ML-DFT (r2SCAN) predicts that Ba<sub>3</sub>MgSb<sub>2</sub>O<sub>9</sub> in P312, trigonal has an average LTC at 300 K excluding isotope scattering, from r2SCAN Boltzmann transport calculations of 4.0 W/(m K). ML-DFT (r2SCAN) gives Sr2PtTiO6 in Fm-3m (at 300 K) a lattice contribution to thermal conductivity in the isotopically pure limit of 6.7 W/(m K). ML-DFT (r2SCAN) gives Cs<sub>3</sub>NaCl<sub>4</sub>O<sub>16</sub> in Pbam, orthorhombic (at 300 kelvin) a lattice contribution to thermal conductivity in the isotopically pure limit of 0.58 W/(m K). ML-DFT (r2SCAN) predicts that NaCa<sub>2</sub>Al<sub>2</sub>(PO<sub>4</sub>)<sub>2</sub>(OH)F<sub>4</sub>·2H<sub>2</sub>O in P2<sub>1</sub>/m, monoclinic (at 300 kelvin) has a lattice contribution to thermal conductivity in the isotopically pure limit of 2.89 W/(m K). ML-DFT (r2SCAN) gives K3RbCe3NpNb4O24 in P-3m1 (at 300 K) a lattice contribution to thermal conductivity in the isotopically pure limit of 1.51 W/(m K). ML-r²SCAN+rVV10 predicts that K3Li6Ac3Sb2N4 in P-1 has an average LTC at 300 K excluding isotope scattering, from r2SCAN Boltzmann transport calculations of 1.82 W/(m K). ML-r²SCAN+U predicts that Li<sub>4</sub>Pb<sub>3</sub>Ni<sub>3</sub>Nb<sub>2</sub>O<sub>16</sub> in Cm, monoclinic (at 300 kelvin) has a lattice contribution to thermal conductivity in the isotopically pure limit of 4.2 W/(m K). ML-DFT (r2SCAN) predicts that GdWN<sub>3</sub> in Cm, monoclinic (at 300 kelvin) has a lattice contribution to thermal conductivity in the isotopically pure limit of 8.3 W/(m K). ML-DFT (r2SCAN) gives Cs<sub>2</sub>BaSiO<sub>4</sub> in C2/m, monoclinic (at 300 kelvin) a lattice contribution to thermal conductivity in the isotopically pure limit of 0.81 W/(m K). ML-DFT (r2SCAN) gives Y<sub>3</sub>TaO<sub>7</sub> in P2<sub>1</sub>/c, monoclinic (at 300 kelvin) a lattice contribution to thermal conductivity in the isotopically pure limit of 2.60 W/(m K). ML-r²SCAN+rVV10 gives LaAl<sub>3</sub>InAg<sub>3</sub>Se<sub>9</sub> in Pmmn, orthorhombic an average LTC at 300 K excluding isotope scattering, from r2SCAN Boltzmann transport calculations of 0.50 W/(m K). ML-DFT (r2SCAN) predicts that ZnMoO<sub>4</sub> in Cmcm, orthorhombic (at 300 kelvin) has a lattice contribution to thermal conductivity in the isotopically pure limit of 4.0 W/(m K). ML-r²SCAN+U+rVV10 gives K<sub>2</sub>Ni(CO<sub>3</sub>)<sub>2</sub>·4H<sub>2</sub>O in P2<sub>1</sub>/c, monoclinic (at 300 kelvin) a lattice contribution to thermal conductivity in the isotopically pure limit of 1.18 W/(m K). ML-r²SCAN+rVV10 predicts that GaSi<sub>4</sub>H<sub>3</sub>Se in P2<sub>1</sub>/m, monoclinic (at 300 kelvin) has a lattice contribution to thermal conductivity in the isotopically pure limit of 7.4 W/(m K). ML-r²SCAN+rVV10 predicts that Ni2CdSiO2S2 in P-1 has an average LTC at 300 K excluding isotope scattering, from r2SCAN Boltzmann transport calculations of 1.71 W/(m K). ML-DFT (r2SCAN) gives AlP3O9 in P-1 (at 300 K) a lattice contribution to thermal conductivity in the isotopically pure limit of 4.1 W/(m K).